Properties predicted by machine learning for known or invented materials (not calculations).

compound & space group & method & remark & result \\
\hline
RbTlGeO3 & Cmcm, #63 & ML-HSE06 & - & estimated E_gap 3.54 eV \\
Sc2Pd3Au2 & C2/m & ML-r²SCAN & - & formation enthalpy -0.80 eV per atom \\
Ba2CBi & Cc & ML-r²SCAN & - & static dielectric constant 19.9 \\
Fr6Cs3SiGe2Se9 & C2/m, #12 & ML-r²SCAN & - & ε∞ (r2SCAN) 4.07 \\
La2Rh3Sn5 & C2/c, #15 & ML-r²SCAN & - & incompressibility 103 GPa \\
AlAs1−xPx (x = 0.25)/AlxGa1−xAs (x = 0.875) heterojunction on GaAs(001) & - & ML-HSE06 + SOC & this method failed a lab check & valence band offset ΔEv (positive if lower in the second layer) -0.17 eV \\
La3AlS6 & Cmc21, #36 & ML-r2SCAN+rVV10 & - & isotropic average of the lattice thermal conductivity tensor at 300 K without isotopic disorder (phonon Boltzmann equation, r2SCAN meta-GGA) 2.93 W/(m·K) \\
GaTeS glass (atomic ratio Ga:Te:S = 24:26:50) & - & ML-r2SCAN+rVV10 & a learned potential made the glass & formation energy per atom (E_form) -0.35 eV per atom \\